Compound  Method  Electron barrier [eV]
film of Sn(100) on BaO-terminated cubic perovskite-structured BaTiO3(001)  ML-r2SCAN+rVV10 with HSE06 band edges  1.17
film of Ru(0001) on rhombohedral perovskite-structured LaAlO3(10−10)  ML-r2SCAN+rVV10 with HSE06 band edges  2.08
film of Ni(001) on spinel-structured MgGa2O4(001)  ML-r2SCAN+rVV10 with HSE06 band edges  1.57
Rh(001) on Li3PO4(010) (lithiophosphate structure)  ML-r2SCAN+rVV10 with HSE06 band edges  4.42
Pt3Sn(111) on Sc2O3(110) (bixbyite structure)  ML-r2SCAN+rVV10 with HSE06 band edges  2.87
film of Ag(111) on Ga2O3(100) (β-gallia type)  ML-r2SCAN+rVV10 with HSE06 band edges  0.50
film of RuAl(110) on β-NaFeO2-structured LiGaO2(010)  ML-r2SCAN+rVV10 with HSE06 band edges  1.39
film of Ta(110) on sinoite-structured Si2N2O(110)  ML-r2SCAN+rVV10 with HSE06 band edges  3.62